Estimates, from a fitted model

ML-estimated forbidden gap [eV]:
Yb$_{0.91}$Lu$_{0.09}$VO$_4$ | 3.8
CsGaCl$_{2.8}$Br$_{0.2}$ [Pnma, no. 62] | 4.4
Sr3TeBi3CrO12 | 2.1
Mn$_{1.87}$In$_{1.13}$O$_4$ [Fd$\bar{3}$m, no. 227] | 2.0
MoBa$_2$O$_5$ | 3.5
Ge$_{0.1}$Pb$_{0.91}$Se$_{0.9}$S$_{0.09}$ | 0.29
Rb0.98K0.02NdO2 | 4.8
Dy$_2$Ti$_2$Mo$_7$O$_{28}$ | 2.8